compound  space group  method  result
orthorhombic TiY3S  #63  ML-r2SCAN  orientation-averaged linear expansion coefficient α(300 K) 10.7 10⁻⁶/K
cubic Rh3Ta  #221  ML-r2SCAN  orientation-averaged linear expansion coefficient α(300 K) 7.4 10⁻⁶/K
rhombohedral Hf4ZrC5  #166  ML-r²SCAN, quasi-harmonic to first order  mean linear thermal expansion coefficient at 300 K from r2SCAN 5.6 10⁻⁶/K
monoclinic V3RhS8  #5  ML-r²SCAN+rVV10, quasi-harmonic to first order  mean linear thermal expansion coefficient at 300 K from r2SCAN 10.6 10⁻⁶/K
monoclinic Mo3TiB8  #11  ML-r²SCAN, quasi-harmonic to first order  mean linear thermal expansion coefficient at 300 K from r2SCAN 5.6 10⁻⁶/K
tetragonal Bi2Mo  #139  ML-r2SCAN  orientation-averaged linear expansion coefficient α(300 K) 14.2 10⁻⁶/K
rhombohedral LaB2Ru3Pt  #166  ML-r²SCAN, quasi-harmonic to first order  mean linear thermal expansion coefficient at 300 K from r2SCAN 7.9 10⁻⁶/K
hexagonal PtPd2  #189  ML-r2SCAN  orientation-averaged linear expansion coefficient α(300 K) 12.0 10⁻⁶/K
cubic Al5Bi3S12  #230  ML-r²SCAN, quasi-harmonic to first order  mean linear thermal expansion coefficient at 300 K from r2SCAN 14.8 10⁻⁶/K
tetragonal NiNbBaAs2  #119  ML-r²SCAN, quasi-harmonic to first order  mean linear thermal expansion coefficient at 300 K from r2SCAN 12.0 10⁻⁶/K
YNb2In  Pmma  ML-r²SCAN, quasi-harmonic to first order  mean linear thermal expansion coefficient at 300 K from r2SCAN 9.6 10⁻⁶/K
hexagonal PtSrAs  #194  ML-r2SCAN  orientation-averaged linear expansion coefficient α(300 K) 13.3 10⁻⁶/K
triclinic In2Y4Nd2O11  #1  ML-r²SCAN, quasi-harmonic to first order  mean linear thermal expansion coefficient at 300 K from r2SCAN 7.9 10⁻⁶/K
rhombohedral GaBO3  #167  ML-r²SCAN, quasi-harmonic to first order  mean linear thermal expansion coefficient at 300 K from r2SCAN 6.1 10⁻⁶/K
Y9Bi4Sb8As9  I-4m2  ML-r²SCAN+rVV10  orientation-averaged linear expansion coefficient α(300 K) 12.4 10⁻⁶/K
orthorhombic Cu2TaB2  #66  ML-r²SCAN, quasi-harmonic to first order  mean linear thermal expansion coefficient at 300 K from r2SCAN 8.4 10⁻⁶/K
orthorhombic AlGd3O6  #36  ML-r2SCAN  orientation-averaged linear expansion coefficient α(300 K) 8.4 10⁻⁶/K
rhombohedral Cu2Pa2Th4TeS2  #166  ML-r²SCAN, quasi-harmonic to first order  mean linear thermal expansion coefficient at 300 K from r2SCAN 9.3 10⁻⁶/K
monoclinic ZrGeSi  #15  ML-r2SCAN  orientation-averaged linear expansion coefficient α(300 K) 10.5 10⁻⁶/K
triclinic WYO4  #2  ML-r²SCAN, quasi-harmonic to first order  mean linear thermal expansion coefficient at 300 K from r2SCAN 5.0 10⁻⁶/K
trigonal Pd6Co3BeS13  #164  ML-r²SCAN, quasi-harmonic to first order  mean linear thermal expansion coefficient at 300 K from r2SCAN 7.3 10⁻⁶/K
tetragonal AlNi4Ta3  #123  ML-r²SCAN, quasi-harmonic to first order  mean linear thermal expansion coefficient at 300 K from r2SCAN 8.8 10⁻⁶/K
tetragonal RhLa2P2  #139  ML-r²SCAN, quasi-harmonic to first order  mean linear thermal expansion coefficient at 300 K from r2SCAN 10.6 10⁻⁶/K
tetragonal Y2Co3Te3Pd3Au2  #123  ML-r²SCAN, quasi-harmonic to first order  mean linear thermal expansion coefficient at 300 K from r2SCAN 16.6 10⁻⁶/K